Estimated by a model fitted to DFT

According to ML-estimated HSE06, Mg on Al's site next to interstitial vanadium (V, which isn't a vacancy) in α-Al2O3 (space group R-3c) has a pair binding energy (isolated defects minus complex) for neutral defects of 6.3 eV.
According to estimated HSE06, the complex formed by a substitutional vanadium impurity at the Si site and interstitial Li in 3C-silicon carbide has a binding energy of the complex (vanadium_Si× + Liᵢ• -> (vanadium_Si–Liᵢ)•, positive = bound) of 0.38 eV.
According to ML-HSE06, substitutional C on the Hf site and the Ca_Hf substitutional defect side by side in monoclinic HfO2 has a charge-conserving binding energy for C_Hf(+1) + Ca_Hf(0) → C_Hf–Ca_Hf(+1) of 1.52 eV.
At the estimated HSE06 level, a single Se atom replacing O and the K_Si substitutional defect on neighbouring sites in α-quartz SiO2 shows a complex binding energy, K_Si(+1) + Se_O(0) → K_Si–Se_O(+1) of 5.42 eV.
At the ML-estimated HSE06 level, a complex of C on the O site and a Ti atom occupying a Zn site in wurtzite ZnO shows a binding energy evaluated at the valence band's top of -2.09 eV.
At the ML-estimated HSE06 level, a N interstitial beside substitutional Sc on the In sublattice in bixbyite In2O3 shows a reaction energy gain for Sc_In(0) + N_i(+2) → Sc_In–N_i(+2) of 0.39 eV.
At the ML-estimated HSE06 level, calcium at a zirconium site beside silver at a zirconium site in Hf0.5Zr0.5O2 in hafnia's polar orthorhombic form, with Hf and Zr in alternate (001) planes shows a pair binding energy for a Fermi level at the conduction band's bottom of -0.71 eV.
At the ML-estimated HSE06 level, the Zr-on-Si substitution as a nearest neighbour of O at an interstitial site in beta-Si3N4 shows an energy gain upon Zr_Si(0) + O_i(0) → Zr_Si–O_i(0) of 0.95 eV.